Approximate values from a learned model for known or invented materials (not calculations)

When Si4Pt3O14 (space group Ibam) is calculated with ML-DFT (r2SCAN), the elastic constant (C66) is 59.3 GPa. We ran ML-r2SCAN+rVV10 shifted to the HSE06 gap on SrBi2O4 (space group R-3m, rhombohedral) and found that its Abbe number is 16.4. When NbFeBi (space group Pnma, orthorhombic) is calculated with ML-DFT (r2SCAN), the Poisson ratio is 0.336. When Ti2Co3RuPt2Pb3 (space group R3m) is calculated with ML-DFT (r2SCAN), the states at the Fermi level is 0.302 per eV per atom. When Zr3In4C6 (space group R-3m, rhombohedral) is calculated with ML-DFT (r2SCAN), the reflectance (dip in reflectance) is 35.1 %. When Li6CaO4 (space group P42/nmc, tetragonal) is calculated with ML-r2SCAN+U shifted to the HSE06 gap, the refractive index at 589 nm (along c) is 1.69. We ran ML-r2SCAN+U on Co5Sn3O16 (space group Cm, monoclinic) and found that its elastic constant (C11) is 248 GPa. We ran ML-DFT (r2SCAN) on Sr3Zr2CuO8 (space group P-31c, trigonal) and found that its estimated least direct gap slope with log volume is 0.98 eV. When Pm-3m HoMg(100) on I-42d ZnGeAs2(110) is calculated with ML-r2SCAN+rVV10, the interface dipole is -1.61 eV. We ran ML-DFT (r2SCAN) on CsCd2 (space group P6/mmm) and found that its daylight through a 10 nm film is 53.8 %. We ran ML-r2SCAN+rVV10 shifted to the HSE06 gap on MgZn3Te4 (space group P1, triclinic) and found that its refractive index at 589 nm (along c) is 2.86. We ran ML-DFT (r2SCAN) on Ta12Ge3Bi (space group Pmmm, orthorhombic) and found that its interband ε2 (1.25 eV) is 29.0. When Ca5Si3F (space group I4/mcm, tetragonal) is calculated with ML-DFT (r2SCAN), the states at Fermi level is 0.418 per eV per atom. We ran ML-DFT (r2SCAN) on Sr8LaPd6 (space group R-3, rhombohedral) and found that its permittivity at 633 nm (ε1) is -3.4. We ran ML-DFT (r2SCAN) on BaSrRu2O8 (space group R-3, rhombohedral) and found that its distance to the next valence band of its spin is 0.001 eV. We ran ML-DFT (r2SCAN) on Sr2Pd2Cu (space group Immm, orthorhombic) and found that its unscreened plasma energy of free electrons is 4.15 eV.